formula & symmetry & system & functional & remark & result \\
\hline
Lu3MoW2C6 & I4/mmm & (211) surface & ML-r2SCAN+rVV10 & - & vacuum work function 3.7 eV \\
SrMg$_{4}$CdTe$_{6}$ & P422, No. 89 & - & ML-HSE06 & - & electronic contribution to the dielectric constant 5.9 \\
Sr$_{5}$Si$_{3}$/ZnO (0001) & - & - & ML-r2SCAN & - & interfacial energy -2.0 J m⁻² \\
I4/mmm ZrH2(101) on Fm-3m ThSe(100) & - & - & ML-r2SCAN+rVV10 & this method failed a lab check & ideal work of separation 1.3 J m⁻² \\
BiNbReS$_{6}$ & P2$_{1}$/c, No. 14 & (011) slab & ML-r2SCAN & - & ionisation energy 5.3 eV \\
CuPSeS & Cc, No. 9 & Se on the P site & ML-HSE06 & further charges may be stable & (0/1+) thermodynamic transition level above the valence band edge 0.6 eV \\
C$_{6}$H$_{8}$O$_{5}$ & P2/c, No. 13 & - & ML-r2SCAN+rVV10 & - & estimated VBM–CBM gap 4.7 eV \\
Sr$_{2}$AuZn$_{3}$ & Fmmm, No. 69 & - & ML-r2SCAN & - & plasma energy 5.0 eV \\
Ba$_{10}$Sr$_{5}$Si$_{6}$P$_{18}$ & Pbam, No. 55 & (010) slab, from the bulk band edges & ML-r2SCAN+rVV10 & - & ionisation energy 2.4 eV \\
La$_{8}$SnS$_{5}$ & I$\bar{4}$, No. 82 & - & ML-r2SCAN+rVV10 & - & G-modulus 32 GPa \\
Cd$_{2}$Sn$_{3}$O$_{8}$ & C2/m, No. 12 & - & ML-HSE06 & - & estimated VBM–CBM gap 2.9 eV \\
rock-salt GdN & - & (331) slab, from the bulk band edges & ML-r2SCAN & - & ionisation energy 3.0 eV \\
RbGaS2 & C2/c & - & ML-r2SCAN and r2SCAN+rVV10 & - & total (electronic + ionic) dielectric constant 7 \\
NiSn$_{6}$O$_{8}$ & Fm$\bar{3}$m, No. 225 & - & ML-r2SCANh & - & electronic contribution to the dielectric constant 5.4 \\
YPt$_{3}$ (100) [Pm$\bar{3}$m] covered by AuBr (001) [P4$_{2}$/ncm] & - & - & ML-r2SCAN+rVV10 & this method failed a lab check & ideal work of separation 1.2 J m⁻² \\
NaSmSe$_{2}$ & R$\bar{3}$m, No. 166 & - & ML-HSE06 & 4f levels left out & estimated VBM–CBM gap 2.6 eV \\